Predictions of a model fitted to DFT for real and hypothetical materials.

formula; theory; remark; density [g/cm³]
a-Se0.33Te0.27Ag0.26Sb0.14; ML-r2SCAN+rVV10; a learned potential made the glass; 6.41
a-Ta0.92Al0.08Ox; ML-r2SCAN+rVV10; a learned potential made the glass; 7.22
amorphous hafnium lanthanum strontium oxynitride (Hf0.66La0.3Sr0.04O1.102N0.472); ML-r2SCAN+rVV10; a learned potential made the glass; 8.32
amorphous C56Ta22Hf22 oxide; ML-r2SCAN+rVV10; a learned potential made the glass; 5.37
amorphous Si61Cu39 oxynitride with 20% N; ML-r2SCAN+rVV10; a learned potential made the glass; 3.28
a-S0.55Te0.33Ge0.12; ML-r2SCAN+rVV10; a learned potential made the glass; 3.78
Ga0.31Ni0.25Si0.25Ta0.19 metallic glass; ML-r2SCAN; a learned potential made the glass; 9.01
a-In0.56Ge0.22Zn0.12Al0.1O1.55; ML-r2SCAN+rVV10; a learned potential made the glass; 5.90
amorphous Sn53Zn24In23 oxide; ML-r2SCAN+rVV10; a learned potential made the glass; 6.51
Ti0.57C0.22B0.15Zr0.06 metallic glass; ML-r2SCAN; a learned potential made the glass; 4.78
a-Ca0.81Ti0.19Ox; ML-r2SCAN+rVV10; a learned potential made the glass; 3.10
a-Hf0.36Al0.28B0.18Zn0.18O1.59; ML-r2SCAN+rVV10; a learned potential made the glass; 6.18
a-Se0.6Sb0.26Ge0.14; ML-r2SCAN+rVV10; a learned potential made the glass; 4.84
Co0.87Na0.13 metallic glass; ML-r2SCAN; a learned potential made the glass; 7.21
a-Ge0.48Te0.27As0.13Nb0.12; ML-r2SCAN+rVV10; a learned potential made the glass; 5.51
a-Si0.37Zn0.27Sr0.22W0.14O1.65; ML-r2SCAN+rVV10; a learned potential made the glass; 4.37
amorphous Si73Al27 oxynitride with 55% N; ML-r2SCAN+rVV10; a learned potential made the glass; 2.89
a-Ge0.88Zn0.06Al0.06Ox; ML-r2SCAN+rVV10; a learned potential made the glass; 3.70
a-Al0.76P0.14Sr0.1Ox; ML-r2SCAN+rVV10; a learned potential made the glass; 3.13
amorphous Sn46Ga30Zn12Mg12 oxide; ML-r2SCAN+rVV10; a learned potential made the glass; 5.87
amorphous Si55Li36B9 oxide; ML-r2SCAN+rVV10; a learned potential made the glass; 2.30
amorphous Al68Ir17Zn15 oxide; ML-r2SCAN+rVV10; a learned potential made the glass; 4.63
a-In0.81Si0.15Al0.04Ox; ML-r2SCAN+rVV10; a learned potential made the glass; 6.12
a-Al0.62Hf0.16Ti0.15Zr0.07O1.69; ML-r2SCAN+rVV10; a learned potential made the glass; 4.77
a-Y0.37Si0.34Ti0.29O1.81; ML-r2SCAN+rVV10; a learned potential made the glass; 3.94
amorphous Ti47Se31Si22 oxide; ML-r2SCAN+rVV10; a learned potential made the glass; 3.54
a-Se0.39Te0.31As0.15Ge0.15; ML-r2SCAN+rVV10; a learned potential made the glass; 4.77
a-Bi0.55Sc0.39Mg0.06O1.47; ML-r2SCAN+rVV10; a learned potential made the glass; 6.85
amorphous Si65Mg24Ta11 oxide; ML-r2SCAN+rVV10; a learned potential made the glass; 3.19
amorphous zirconium hafnium yttrium oxynitride (Zr0.64Hf0.2Y0.16O0.92N0.666); ML-r2SCAN+rVV10; a learned potential made the glass; 6.36
Fe0.73Si0.15Hf0.12 metallic glass; ML-r2SCAN; a learned potential made the glass; 8.49
a-Te0.63Se0.33Sb0.04; ML-r2SCAN+rVV10; a learned potential made the glass; 5.42